Surrogate-model predictions

compound; space group; case; method; result
4H-silicon carbide; P6₃mc; Si(C)–Au(Si); ML-estimated HSE06; binding energy (positive if they attract) (Au_Si(0) + Si_C(+1) → Au_Si–Si_C(+1)) 2.27 eV
cubic scandium oxide; -; Ti(Sc)–In(Sc); ML-predicted HSE06; binding energy (positive if they attract) (between neutral defects) 0.05 eV
rutile germanium dioxide; P4₂/mnm; In(Ge)–Cl(O); surrogate HSE06; binding energy (positive if they attract) (Cl_O(+1) + In_Ge(-1) → Cl_O–In_Ge(0)) 0.56 eV
monoclinic zirconia; P2₁/c; V(Zr)–N(O); estimated HSE06; binding energy (positive if they attract) (N_O(+1) + v_Zr(-1) → N_O–v_Zr(0)) 4.45 eV
zinc-blende GaAs; F-43m; Be on Ga's site next to F on As's site; estimated HSE06; binding energy (positive if they attract) (Be_Ga(-1) + F_As(+2) → Be_Ga–F_As(+1)) 1 eV
zinc blende SiGe; -; C(Si)–Al(Si), alloy in an ordered configuration; estimated HSE06; binding energy (positive if they attract) (between neutral defects) 0.08 eV
alpha-alumina; R3̄c; Cl(O)–Be(Al); estimated HSE06; binding energy (positive if they attract) (Fermi level at mid-gap) 1.54 eV
A-type lanthanum oxide; -; Zr(La)–As(O); ML-predicted HSE06; binding energy (positive if they attract) (Fermi level at the conduction band's bottom) 0.8 eV
ZnTe; F-43m; N on Te's site next to Ti on Zn's site; estimated HSE06; binding energy (positive if they attract) (N_Te(-1) + Ti_Zn(0) → N_Te–Ti_Zn(-1)) 0.4 eV
magnesium oxide; -; In(Mg)–Ga(Mg); estimated HSE06; binding energy (positive if they attract) (between neutral defects) 1.2 eV
monoclinic HfO2; P21/c; interstitial Cu next to interstitial Ni; ML-HSE06; binding energy (positive if they attract) (Fermi level at mid-gap) 0.06 eV
β-gallium oxide; C2/m; Re(Ga)–F(O); surrogate HSE06; binding energy (positive if they attract) (F_O(+1) + Re_Ga(0) → F_O–Re_Ga(+1)) 0.03 eV
zinc-blende ZnSe; F-43m; La on Zn's site next to a vacancy of Zn; ML-estimated HSE06; binding energy (positive if they attract) (La_Zn(+1) + v_Zn(0) → La_Zn–v_Zn(+1)) 0.57 eV
rhombohedral perovskite lanthanum aluminate; -; B(La)–As(La); ML-estimated HSE06; binding energy (positive if they attract) (between neutral defects) 1.01 eV
beta-silicon nitride; -; V(N)–Se(N); ML-estimated HSE06; binding energy (positive if they attract) (Se_N(-1) + v_N(-2) → Se_N–v_N(-3)) 1.37 eV
rutile SnO2; P42/mnm; La on Sn's site next to Sb on Sn's site; ML-predicted HSE06; binding energy (positive if they attract) (La_Sn(-1) + Sb_Sn(+1) → La_Sn–Sb_Sn(0)) 0.56 eV
romarchite (tin monoxide); -; Cᵢ–Ag(Sn); estimated HSE06; binding energy (positive if they attract) (Fermi level at the conduction band's bottom) 0.84 eV
hafnon (hafnium silicate); -; Clᵢ–K(Si); ML-HSE06; binding energy (positive if they attract) (K_Si(+1) + Cl_i(+1) → K_Si–Cl_i(+2)) 1.3 eV
2H-molybdenum disulfide; -; Sn(Mo)–Re(Mo); estimated HSE06; binding energy (positive if they attract) (between neutral defects) 1.2 eV
tetragonal strontium titanate; I4/mcm; Cu(Ti)–Al(Sr); estimated HSE06; binding energy (positive if they attract) (Al_Sr(+1) + Cu_Ti(+1) → Al_Sr–Cu_Ti(+2)) 0.35 eV
zinc-blende InP; F-43m; Mg on In's site next to interstitial Co; surrogate HSE06; binding energy (positive if they attract) (Fermi level at the valence band's top) 0.86 eV
alpha-quartz SiO2; P3221; Nb on Si's site next to interstitial Li; surrogate HSE06; binding energy (positive if they attract) (Nb_Si(-1) + Li_i(+1) → Nb_Si–Li_i(0)) 1.79 eV
HZO; Pc; Fᵢ–Mn(Hf), alloy in an ordered configuration; surrogate HSE06; binding energy (positive if they attract) (between neutral defects) 0.52 eV
tungstenite (tungsten disulfide); P6₃/mmc; Y(W)–F(S); surrogate HSE06; binding energy (positive if they attract) (F_S(0) + Y_W(-1) → F_S–Y_W(-1)) 2 eV